BaPtB in P2_13
functional: ML-DFT-r2SCAN
bulk modulus: 79 GPa

Cs3VS4 in Pnma
functional: ML-r2SCAN+rVV10
electron effective mass: 3.9 electron masses

BiAt3 in R-3
functional: ML-r2SCAN+rVV10
electron effective mass: 0.36 electron masses

tetragonal BaO2(001)/cubic Li2Se(111)
functional: ML-r2SCAN+rVV10 with HSE06 band edges
valence offset (film less substrate): -1.07 eV

MnFeGeO4(001) in Pnma
functional: ML-r2SCAN+U
ionization energy: 5.00 eV

P-3m1 Ta2C(0001) on Fm-3m SrS(100)
functional: ML-r2SCAN+rVV10 with HSE06 band edges
remark: this method failed a lab check
electron barrier: 0.12 eV

ordered V2In0.5Ga0.5C(11-22) in P-6m2
functional: ML-BEEF-vdW, on RPBE's structures
adsorption energy of CO by BEEF-vdW: -1.76 eV

monolayer WSSe (Se side down) on Ir(111)
functional: ML-r2SCAN+rVV10
unrelaxed work of separation: 0.98 J/m²

Ba6Pt5Te11 in C2/m
functional: ML-DFT-r2SCAN
bulk modulus: 36.6 GPa

Cs6C3F2 in C2/m
functional: ML-DFT-HSE06
predicted band gap: 1.02 eV

BaGeTeO6 in P-6c2, point defect Al_Ge, in the growth environment that most promotes this defect
functional: ML-r2SCAN with HSE06 band edges
remark: further charges may be stable
formation energy with Fermi level in mid gap: 0.45 eV

Ni5GeS2 in I4/mmm
functional: ML-r2SCAN+rVV10
formation energy: -0.38 eV per atom

CuBe4O4F(11-20) in P-3m1
functional: ML-DFT-r2SCAN
surface energy: 1.26 J/m²

amorphous Zn63Te37 oxide
functional: ML-DFT-r2SCAN
remark: a learned potential made the glass
static dielectric constant: 15.4

Cs4MgBi2 in Pbca, (001) surface
functional: ML-DFT-r2SCAN
ionization energy: 2.05 eV

a-(SnO2)0.625(Al2O3)0.136(WO3)0.239
functional: ML-r2SCAN+rVV10
remark: a learned potential made the glass
density: 6.00 g/cm³

CuAgF6 in P-1
functional: ML-r2SCAN and HSE06
electronic permittivity: 4.33

Hf6ZrNb in Amm2
functional: ML-DFT-r2SCAN
plasma frequency: 3.26 eV

a-(SiO2)0.722(B2O3)0.107(Al2O3)0.077(TiO2)0.095
functional: ML-r2SCAN+rVV10
remark: a learned potential made the glass
Young's modulus: 59 GPa

Mg3CoFe8O16 in P-4m2, T = 300 K
functional: ML-r2SCAN+U
isotopically pure lattice thermal conductivity: 21.6 W/(m K)

K24Ir8Pd2Se2O39 in Cmm2
functional: ML-GW (G₀W₀@r2SCAN)
predicted band gap: 1.93 eV

YOs2Ge2 in I4/mmm
functional: ML-DFT-r2SCAN
remark: without LO-TO splitting
highest zone-center phonon: 283 cm⁻¹

Nb2Ni2InSb in I-42d
functional: ML-DFT-r2SCAN
electron effective mass: 0.57 electron masses

Ti in P6_3/mmc, dilute Sn solute
functional: ML-DFT-r2SCAN
heat of solution from its element: -1.10 eV

PtTe2 monolayer supported on CoSi2(111)
functional: ML-r2SCAN+rVV10
unrelaxed work of separation: 0.88 J/m²

Mg9V3Fe26Ni in Pmm2
functional: ML-DFT-r2SCAN
plasma frequency: 2.80 eV

BeTe in P63mc, Ga on Be's site
functional: ML-r2SCAN with HSE06 band edges
remark: further charges may be stable
transition level above valence band (+1/0): 1.99 eV

NaTi2O3 in P-3m1
functional: ML-DFT-r2SCAN
bulk modulus: 147 GPa

Fm-3m TaC(100) on P-421m BaSe3(100)
functional: ML-r2SCAN+rVV10 with HSE06 band edges
remark: this method failed a lab check
electron barrier: 0.61 eV

α-In2Se3 monolayer (tetrahedral In down) supported on Co(0001)
functional: ML-r2SCAN+rVV10
unrelaxed work of separation: 2.00 J/m²

TiN(001) in contact with orthorhombic perovskite-structured SrHfO3(001)
functional: ML-r2SCAN+rVV10 with HSE06 band edges
electron barrier: 1.29 eV

a-Si8Sb45Se43S4 (at.%)
functional: ML-DFT-r2SCAN
remark: a learned potential made the glass
static dielectric constant: 22.5